{"compound": "AgNiTc2O8", "space_group": "C2/m", "method": "ML-r2SCAN+U", "modulus of rigidity [GPa]": 21}
{"compound": "Cr4CuAu3", "space_group": "Im-3m, No. 229", "system": "(4 1 1) facet", "method": "an ML model of the study of adsorption in HSE06+D4 (starting from r2SCAN's structures)", "H adsorption energy (HSE06+D4) [eV]": -0.5}
{"compound": "BaLaSc6Au8Si8", "space_group": "P3, No. 143", "system": "(0001) facet", "method": "ML-DFT (r2SCAN)", "specific surface energy [J/m2]": 1.0}
{"compound": "LiAg2I3Br6", "space_group": "I-4m2, No. 119", "method": "ML-r2SCAN+rVV10", "hole effective mass [mₑ]": 1.6}
{"compound": "P3221 SiO2(10-10)/Pm-3m BaZrO3(100)", "method": "ML-r2SCAN+rVV10 with HSE06 band edges", "valence band discontinuity ΔEv (positive if higher in the film) [eV]": -1.5}
{"compound": "AgTaO3/KxNa1−xSbO3 (x = 0.5) interface, pseudomorphic on SrTiO3(001)", "method": "an ML model of a dielectric-dependent hybrid + spin-orbit coupling", "remark": "this method failed a lab check", "valence band discontinuity ΔEv (positive if higher in the first layer) [eV]": 1.2}
{"compound": "Cs2GeSe3", "space_group": "P21/m, No. 11", "method": "ML-HSEsol", "heat of formation [eV per atom]": -1.0}
{"compound": "K4MgTi12Cl36", "space_group": "P63/mmc", "method": "ML-r2SCAN and r2SCAN+rVV10", "static dielectric constant κ": 8}
{"compound": "Cmcm YSi(001) on P213 RuSi(100)", "method": "ML-r2SCAN+rVV10", "remark": "this method failed a lab check", "ideal work of separation (W_sep) [J/m2]": 3.0}
{"compound": "AgAu3Sc4O8", "space_group": "P2/m, No. 10", "system": "(2 0 1) facet", "method": "ML-DFT (r2SCAN)", "ionisation energy [eV]": 5.3}
{"compound": "indium sulfide", "space_group": "I41/amd, No. 141", "system": "S-site F (F_S), growth conditions most conducive to defect formation", "method": "ML-r2SCAN with HSE06 band edges", "remark": "further charges may be stable", "ΔHf (EF = E_VBM + Eg/2) [eV]": -0.4}
{"compound": "RbK2CsI4", "space_group": "P2/m", "method": "ML-r2SCAN+rVV10", "electron effective mass m* [mₑ]": 0.4}